Surrogate-model predictions for materials that may not exist

With ML-r2SCAN, we obtain for V₂Cu₂Ba (I4/mmm, tetragonal) an ε″ (interband, 0.5 eV) of 38. With ML-r2SCAN, we obtain for Pd₆IrMg (P4/mmm, tetragonal) an ε″ (interband, 0.5 eV) of 111. Calculations on filled skutterudite Ru₄PrP₁₂ with ML-r2SCAN yield an ε″ (interband, 0.5 eV) of 15. Calculations on SnAlHf₂La (P4/nmm, tetragonal) with ML-r2SCAN yield an ε″ (interband, 0.5 eV) of 42. Calculations on Ga₂Pd₇Hf (I4/mmm, tetragonal) with ML-r2SCAN yield an ε″ (interband, 0.5 eV) of 33. Calculations on FeBe₂Ba₃Si₅ (C2/m, monoclinic) with ML-r2SCAN yield an ε″ (interband, 0.5 eV) of 24. Calculations on Ba3Al2Zn4 (C2/m) with ML-r2SCAN yield an ε″ (interband, 0.5 eV) of 57. Calculations on Ag₂Pd₆BP (R3̄, rhombohedral) with ML-r2SCAN yield an ε″ (interband, 0.5 eV) of 53. Calculations on BiNaPt₂Ba (P2₁/m, monoclinic) with ML-r2SCAN+rVV10 yield an ε″ (interband, 0.5 eV) of 40. Calculations on Zn₇PtBa₂ (P4̄m2, tetragonal) with ML-r2SCAN yield an ε″ (interband, 0.5 eV) of 87. With ML-r2SCAN, we obtain for Ga₂IrAu (P3̄m1, trigonal) an ε″ (interband, 0.5 eV) of 27. With ML-r2SCAN, we obtain for Sn2CaCu4O8 (Cmmm) an ε″ (interband, 0.5 eV) of 4.3. Calculations on In₄Zn₃MgBa₂ (P4̄m2, tetragonal) with ML-r2SCAN yield an ε″ (interband, 0.5 eV) of 43. Calculations on LaSr6Ga4 (P-6m2) with ML-r2SCAN yield an ε″ (interband, 0.5 eV) of 46. Calculations on ZrTa2Ni6As3 (R3m) with ML-r2SCAN yield an ε″ (interband, 0.5 eV) of 45. With ML-r2SCAN, we obtain for NbTaW2 (Fm-3m) an ε″ (interband, 0.5 eV) of 33. With ML-r2SCAN, we obtain for Ir₅ScZr₆ (Cmmm, orthorhombic) an ε″ (interband, 0.5 eV) of 80. With ML-r2SCAN, we obtain for Y2AgIn2 (Pm) an ε″ (interband, 0.5 eV) of 52. Calculations on MgRhRuP (F4̄3m, cubic) with ML-r2SCAN yield an ε″ (interband, 0.5 eV) of 24. With ML-r2SCAN, we obtain for LuGe2 (Cmmm) an ε″ (interband, 0.5 eV) of 69. Calculations on VMg₂Ag₂ (Immm, orthorhombic) with ML-r2SCAN yield an ε″ (interband, 0.5 eV) of 52. With ML-r2SCAN, we obtain for Ga₆Ho (P4/mmm, tetragonal) an ε″ (interband, 0.5 eV) of 40. Calculations on NiRh6Pt (P4/mmm) with ML-r2SCAN yield an ε″ (interband, 0.5 eV) of 181. Calculations on Zn₅TiIn₄ (P4/mmm, tetragonal) with ML-r2SCAN yield an ε″ (interband, 0.5 eV) of 103. Calculations on Sc₃Cu₂NiTi₂Hf (Amm2, orthorhombic) with ML-r2SCAN yield an ε″ (interband, 0.5 eV) of 66. With ML-r2SCAN, we obtain for Ca₂Y₄As₆Pt₁₅ (C2, monoclinic) an ε″ (interband, 0.5 eV) of 57. Calculations on PdCoSn₄Si₂ (P4̄m2, tetragonal) with ML-r2SCAN yield an ε″ (interband, 0.5 eV) of 56. With ML-r2SCAN, we obtain for Ni₂RuSr₂ (C2/m, monoclinic) an ε″ (interband, 0.5 eV) of 39. Calculations on CuAu₇Ba₂ (P4̄m2, tetragonal) with ML-r2SCAN yield an ε″ (interband, 0.5 eV) of 48. Calculations on PdDy₂Si (P2₁/m, monoclinic) with ML-r2SCAN yield an ε″ (interband, 0.5 eV) of 34. Calculations on Ca₂TaSi₂ (P4/mbm, tetragonal) with ML-r2SCAN yield an ε″ (interband, 0.5 eV) of 23. With ML-r2SCAN, we obtain for Cu₃Co₈GaSc₂₀Mg₈ (P4̄m2, tetragonal) an ε″ (interband, 0.5 eV) of 66.